These calculated values have been blurred a little, so none is exact.

Question: For a Ba2BiSbO6(0001)/PbI2(0001) [4H polytype] heterostructure, what is the band offset CBM(Ba2BiSbO6) − CBM(PbI2) in approximate r2SCAN+rVV10 with HSE06 band edges? Answer: 2.85 eV.
Within approximate r2SCAN+rVV10 with HSE06 band edges, the band offset CBM(AuBr) − CBM(La2O2Se) for P42/ncm AuBr(001) on P-3m1 La2O2Se(01-11) comes to -1.4 eV.
For a monoclinic Ga2O3(100)/ZnF2(101) heterostructure, the band offset CBM(Ga2O3) − CBM(ZnF2) at the approximate r2SCAN+rVV10 with HSE06 band edges level of theory is about -0.19 eV.
The short answer is that the approximate r2SCAN+rVV10 with HSE06 band edges band offset CBM(BN) − CBM(Y2O3) for F-43m BN(110) on Ia-3 Y2O3(110) is about 1.69 eV.
Question: For a MgF2(100)/PrOCl(001) heterostructure (remark: 4f levels left out), what is the band offset CBM(MgF2) − CBM(PrOCl) in approximate r2SCAN+rVV10 with HSE06 band edges? Answer: about 0.5 eV.
If you need the band offset CBM(IrF3) − CBM(GaP) for R-3c IrF3(01-12) on F-43m GaP(110), approximate r2SCAN+rVV10 with HSE06 band edges gives about 0.54 eV.
For a RbAlF4(001)/LiNbO2(0001) heterostructure, the band offset CBM(RbAlF4) − CBM(LiNbO2) at the approximate r2SCAN+rVV10 with HSE06 band edges level of theory is 0.19 eV.
The band offset CBM(Al2O3) − CBM(TeO2) for a rhombohedral Al2O3(01-12)/TeO2(100) heterostructure, according to approximate r2SCAN+rVV10 with HSE06 band edges, is about 2.75 eV.
Going by approximate r2SCAN+rVV10 with HSE06 band edges, the band offset CBM(InF3) − CBM(CdSe) for an InF3(10-14)/cubic CdSe(110) heterostructure should be about 0.2 eV.
Entry for P-3m1 La2O2S(0001) on C2/c Y2SiO5(10-1): approximate r2SCAN+rVV10 with HSE06 band edges band offset CBM(La2O2S) − CBM(Y2SiO5) = -0.52 eV.
The band offset CBM(BaZnO2) − CBM(AgInS2) that approximate r2SCAN+rVV10 with HSE06 band edges assigns to a BaZnO2(01-12)/AgInS2(101) heterostructure is about 1.40 eV.
Q: What is the approximate r2SCAN+rVV10 with HSE06 band edges band offset CBM(AlGaN2) − CBM(Si3N4) for an AlGaN2(100) [wurtzite (11-20)]/trigonal Si3N4(10-10) heterostructure? A: -2.76 eV.
Entry for P42/mnm TiO2(100) on P63mc MgTe(10-10): approximate r2SCAN+rVV10 with HSE06 band edges band offset CBM(TiO2) − CBM(MgTe) = about -2.1 eV.
